ML-r2SCAN meta-GGA predicts that Au2NiPd2 in R-3m has a cohesive energy with spin-orbit coupling of 4.0 eV/atom.

ML-r2SCAN meta-GGA predicts that BiCrIO6 in P312 has a cohesive energy with spin-orbit coupling of 3.7 eV/atom.

ML-r2SCAN meta-GGA gives Mg2Rh9V in P4/mmm a cohesive energy with spin-orbit coupling of 4.9 eV/atom.

ML-r2SCAN meta-GGA predicts that Y2VCo9 in I4mm has a cohesive energy with spin-orbit coupling of 4.6 eV/atom.

ML-r2SCAN meta-GGA predicts that Ba5Ir2O9 in P321 has a cohesive energy with spin-orbit coupling of 5.3 eV/atom.

ML-r2SCAN meta-GGA gives Au10CaIn2Ir in Cmmm a cohesive energy with spin-orbit coupling of 3.7 eV/atom.

ML-r2SCAN meta-GGA predicts that Ba3Cu9Sc13Zn28 in P-3 has a cohesive energy with spin-orbit coupling of 2.9 eV/atom.

ML-r2SCAN meta-GGA predicts that Ga2H16In2KYb in P-1 has a cohesive energy with spin-orbit coupling of 2.4 eV/atom.

ML-r2SCAN meta-GGA gives As3Be2Ge2P in P21/c a cohesive energy with spin-orbit coupling of 3.6 eV/atom.

ML-r2SCAN meta-GGA gives Ba2Na8Rh2Ru3Sn3 in P1 a cohesive energy with spin-orbit coupling of 2.9 eV/atom.

ML-r2SCAN meta-GGA predicts that W2AlRh3 in P4mm has a cohesive energy with spin-orbit coupling of 6.2 eV/atom.

ML-r²SCAN+rVV10 gives Bi2Cs3LaSe6 in C2/m a cohesive energy with spin-orbit coupling of 3.4 eV/atom.

ML-r2SCAN meta-GGA gives Bi2Hf3IrZr3 in P-62m a cohesive energy with spin-orbit coupling of 5.5 eV/atom.

ML-r²SCAN+rVV10 predicts that Ge2Pb3Sn3Te8 in R3m has a cohesive energy with spin-orbit coupling of 2.8 eV/atom.

ML-r²SCAN+rVV10 gives Ba3ScTe4 in Cmmm a cohesive energy with spin-orbit coupling of 4.3 eV/atom.

ML-r2SCAN meta-GGA gives Cr3Mg2S8Sc in R-3m a cohesive energy with spin-orbit coupling of 4.4 eV/atom.